Crystal; Space group; Functional; Remark; Result
tetragonal CsB2VO6; I41/a, No. 88; ML-HSE06; without LO-TO splitting; top optical phonon 1424 cm-1
amorphous GaGeAsS (atomic ratio Ga:Ge:As:S = 13:36:11:40); -; ML-r2SCAN+D3; a learned potential made the glass; formation energy -0.22 eV/atom
SiO2/HfO2 (amorphous, oxide dipole layer with U/Ta = 75/25); -; ML-r2SCAN; "a learned potential made the glass; this method failed a lab check; the HfO2 is largely crystalline"; threshold shift -0.260 V
tetragonal VTiO4; I-4, No. 82; ML-r2SCAN+U; -; predicted band gap 0.57 eV
Mg in contact with CdS(0001); -; ML-r2SCAN; -; interface energy -1.83 J/m²
triclinic Al2La4Ge6CSe; P-1, No. 2; ML-r2SCAN; -; plasma frequency 2.42 eV
TiAl(101)/Bi2Se3(0001); -; ML-r2SCAN+rVV10 with HSE06 band edges; this method failed a lab check; electron barrier -0.67 eV
orthorhombic LaTeI; Pnma, No. 62; ML-r2SCAN+rVV10; -; bulk modulus 37.5 GPa